Formula	Space group	Functional	Result
FeSc<sub>2</sub>W	P4/mmm, no. 123	ML-r2SCAN	lowest plasmon 14.5 eV
N30H22	R-3	ML-r2SCAN+rVV10 shifted to the HSE06 gap	direct absorption at 589 nm 0.0 per μm